Estimates, from a fitted model

ML-estimated thermal conductivity [W/(m K)]:
Hf6Pd20P13 | 5.6
Rb2BeI2Br2 | 0.54
Ga5Bi2Te2 | 2.83
ZrRhBi | 9.2
Sn2TeO5 | 3.19
NiSnSb2 | 23.9
Nd3Al5O12 | 8.3
Zn0.88Mg0.12Se | 4.88